{"compound": "triclinic C8H14Cl2N2O2Pd", "space_group": "P-1, no. 2", "system": "temperature: 300 K", "method": "ML-r2SCAN+rVV10", "frequency below which heat is carried (50%) [cm-1]": 41}
{"compound": "cubic Ca2AlSbO6", "space_group": "Fm-3m, no. 225", "system": "temperature: 300 K", "method": "ML-r²SCAN", "frequency below which heat is carried (50%) [cm-1]": 140}
{"compound": "cubic Sr3Cd5In2O11", "space_group": "F-43m, no. 216", "system": "temperature: 300 K", "method": "ML-r²SCAN", "frequency below which heat is carried (50%) [cm-1]": 41}
{"compound": "monoclinic AgGeTaO5", "space_group": "P21/c, no. 14", "system": "temperature: 300 K", "method": "ML-r²SCAN", "frequency below which heat is carried (50%) [cm-1]": 51}
{"compound": "BaMg4Se5", "space_group": "C2/m", "system": "at 300 K", "method": "ML-r2SCAN+rVV10", "frequency below which heat is carried (50%) [cm-1]": 51}
{"compound": "monoclinic europium molybdate", "system": "temperature: 300 K", "method": "ML-r²SCAN", "frequency below which heat is carried (50%) [cm-1]": 45}
{"compound": "SrPdO3", "space_group": "P63cm", "system": "at 300 K", "method": "ML-r²SCAN", "frequency below which heat is carried (50%) [cm-1]": 102}
{"compound": "orthorhombic BaAlH5", "space_group": "Pbcm, no. 57", "system": "temperature: 300 K", "method": "ML-r²SCAN", "frequency below which heat is carried (50%) [cm-1]": 49}